Estimated by a model fitted to DFT

According to ML-predicted r²SCAN+rVV10, K(110) bonded to quartz-type SiO$_{2}$(0001) (remark: this method failed a lab check: a work of adhesion's change between two substrates) has a W$_{sep}$ of 0.43 J m⁻².

At the ML-predicted r²SCAN+rVV10 level, Pn-3m Cu2O(111) on P63/mmc GaS(0001) shows a W$_{sep}$ of 0.59 J m⁻².